{"formula": "CuP10", "sg": "P-1", "case": "O on P's site", "xc": "ML-r²SCAN+rVV10 with HSE06 band edges", "remark": "further charges may be stable", "charge-state transition level (+/0) referenced to the VBM [eV]": 0.9}
{"formula": "BaZnHg2P3", "sg": "P-3m1", "case": "O on P's site", "xc": "ML-r²SCAN+rVV10 with HSE06 band edges", "remark": "further charges may be stable", "charge-state transition level (+/0) referenced to the VBM [eV]": 0.4}
{"formula": "AgMgInTe3", "sg": "C2221", "case": "interstitial H", "xc": "ML-r²SCAN with HSE06 band edges", "remark": "further charges may be stable", "charge-state transition level (+/0) referenced to the VBM [eV]": 1.0}
{"formula": "trigonal CsK2Ho(PO4)2", "sg": "P-3m1", "case": "O monovacancy", "xc": "ML-r²SCAN with HSE06 band edges", "remark": "further charges may be stable; 4f levels left out", "charge-state transition level (+/0) referenced to the VBM [eV]": 2.5}
{"formula": "monoclinic Hg2VO3(AsO4)", "sg": "Cm", "case": "O monovacancy", "xc": "ML-r²SCAN with HSE06 band edges", "remark": "further charges may be stable", "charge-state transition level (+/0) referenced to the VBM [eV]": 2.1}
{"formula": "tetragonal MgAs2", "sg": "I4122", "case": "substitutional Se impurity at the As site", "xc": "ML-DD-RSH-CAM", "remark": "further charges may be stable", "charge-state transition level (+/0) referenced to the VBM [eV]": 1.5}
{"formula": "trigonal MgSc2Te4", "sg": "P-3m1", "case": "Te monovacancy", "xc": "ML-HSE06", "remark": "further charges may be stable", "charge-state transition level (+/0) referenced to the VBM [eV]": 1.1}
{"formula": "Ba6InAs3AtAu3", "sg": "Fm-3m", "case": "As vacancy", "xc": "ML-r²SCAN with HSE06 band edges", "remark": "further charges may be stable", "charge-state transition level (+/0) referenced to the VBM [eV]": 0.9}